Surrogate-model predictions

When Ca in interstitial configuration in the +2 charge state in bulk 2H-WSe2 is calculated with ML-predicted r2SCAN, the migration barrier is 1.51 eV.
We ran ML-estimated HSE06 on a complex of substitutional Fe on the Ti sublattice and Na in place of one Ti atom in anatase TiO2 and found that its defect-pair binding energy for Fe_Ti(+1) + Na_Ti(+1) → Fe_Ti–Na_Ti(+2) is 0.27 eV.
We ran ML-estimated HSE06 on the Nb_Al-Sc_Al pair in θ-Al2O3 and found that its charge-neutral pair binding energy is 0.24 eV.
When a nearest-neighbor pair of a vacancy on the Si site and W on the Si site in orthorhombic Si2N2O is calculated with surrogate HSE06, the binding energy (positive if they attract) (W_Si(+1) + v_Si(-2) → W_Si–v_Si(-1)) is 3.23 eV.
When the C_Zn-Ti_Zn pair in ZnTe [F-43m] is calculated with ML-predicted HSE06 (remark: shallow levels aren't counted), the 0/-2 level relative to the VBM is 1.83 eV.
When the Ag_Zn substitutional defect in the first coordination shell of substitutional Li on the Zn site in zinc-blende ZnS [F-43m] is calculated with surrogate HSE06 (remark: shallow levels aren't counted), the location of ε(0/-1) above the valence band edge is 0.37 eV.
When W migration by the interstitial mechanism in SiC [P63mc] (4H, charge +2) is calculated with estimated HSE06, the migration enthalpy is 2.79 eV.
When Ba on Ga's site next to W on Ga's site in α-GaN is calculated with ML-estimated HSE06, the binding energy, neutral complex from neutral partners is 2.63 eV.
We ran ML-HSE06 on O on N's site next to Sc on B's site in cubic BN and found that its pair binding energy (O_N(+1) + Sc_B(0) → O_N–Sc_B(+1)) is 1.04 eV.
We ran ML-HSE06 on the Al_Ga-Ta_Ga complex in zinc-blende GaP [F-43m] and found that its binding energy for E_F pinned at the conduction band's bottom is 0.05 eV.
We ran ML-HSE06 on a complex of nitrogen replacing an arsenic atom and interstitial potassium in zinc-blende GaAs and found that its Fermi-level-dependent binding energy at mid-gap is -0.03 eV.
We ran ML-predicted HSE06 on the C_Sr-Ge_Sr complex in tetragonal SrTiO3 (remark: shallow levels aren't counted) and found that its ε(-2/-4) referenced to the valence band edge is 3.36 eV.
When the Si interstitial with charge +4 in rhombohedral LiTaO3 is calculated with surrogate r2SCAN, the hopping barrier for long-range diffusion is 2.46 eV.
We ran ML-HSE06 on As on the O site next to Hf replacing a Si atom in α-quartz SiO2 and found that its binding energy (positive if they attract) (Fermi level at mid-gap) is 0.4 eV.
When the Fe_In-La_In pair in zinc-blende InP is calculated with ML-estimated HSE06, the charge-neutral pair binding energy is 0.15 eV.
When C substituting Mo and migrating via a Mo vacancy in Mo [Im-3m] (bcc) is calculated with ML-predicted r2SCAN, the migration barrier is 1.42 eV.